Estimates, from a fitted model

For each compound: ML-estimated band gap [eV]; ML-estimated Debye temperature θ_D [kelvins]; ML-estimated thermal conductivity [W/(m K)]
ZnCu<sub>1.2</sub>Li<sub>0.8</sub>SiS<sub>4</sub> = 3.19 366 1.77
AlBa<sub>2</sub>ScS<sub>5</sub> = 3.16 297 1.10
Al<sub>0.87</sub>Ga<sub>0.13</sub>As = 2.24 378 20.7
Cs2AgBiBr2.2I3.8 (Fm-3m) = 2.02 123 0.303
ZnSc<sub>1.39</sub>Ga<sub>0.61</sub>S<sub>4</sub> = 2.30 356 2.57
BaLa<sub>2</sub>Se<sub>4</sub> = 2.19 219 1.07
Na4CaFeBr4O14 = 2.87 322 1.53
RbBiTe<sub>2</sub> = 0.58 157 0.68
Ni0.93Mg0.07O = 3.85 611 16.1
Dy3Al0.94Ga0.06Se6 = 2.20 234 0.98
TbGd<sub>3</sub>I<sub>12</sub> = 3.21 122 0.56
MnGeP<sub>2</sub> (manganese germanium phosphide) = 1.26 368 13.2
C<sub>0.01</sub>Ti<sub>0.99</sub>O<sub>2</sub> = 3.21 745 7.0
Na<sub>1.8</sub>HfCu<sub>0.2</sub>Se<sub>3</sub> = 1.58 211 0.88
cubic TlN1.4F1.6 (Pm-3m) = 3.76 143 0.78
Cs<sub>2</sub>ZnBi<sub>2</sub>O<sub>5</sub> = 2.98 184 0.91
Ba<sub>2</sub>ZnSe<sub>2.7</sub>S<sub>0.3</sub> = 2.68 213 0.85
hexagonal Zn<sub>0.42</sub>Co<sub>0.58</sub>O (No. 186) = 2.80 438 7.9
WO<sub>8</sub>Cl<sub>6</sub> = 3.09 183 1.79
Cs<sub>2</sub>Hg<sub>2.6</sub>Zn<sub>0.4</sub>Ge<sub>2</sub>S<sub>8</sub> = 2.78 163 0.456
NaSmMo<sub>3</sub>O<sub>8</sub> = 1.41 458 3.60
Cs<sub>2</sub>In<sub>2</sub>Se<sub>5</sub> = 2.19 134 0.59
Cu<sub>0.5</sub>Ge<sub>0.9</sub>Sn<sub>0.1</sub>Pb<sub>1.75</sub>S<sub>4</sub> = 1.52 205 0.59
Y<sub>3</sub>AlGa<sub>4</sub>O<sub>12</sub> = 5.24 582 4.96
NaDySe<sub>2</sub> = 3.04 245 2.61
Li<sub>3</sub>PSe<sub>4</sub> (lithium tetraselenophosphate) = 2.52 209 1.76
Sr7Sc3Sb5O22 = 3.83 490 3.03
In<sub>0.45</sub>Ga<sub>0.55</sub>P = 1.98 364 17.4
Ta<sub>0.9</sub>Mn<sub>0.1</sub>Cl<sub>4</sub> = 2.00 159 1.35
ZnBiSeO = 1.12 213 1.20
KAg5Te3 = 0.60 137 0.210
NaLa(AsO<sub>3</sub>)<sub>2</sub> = 4.44 343 1.51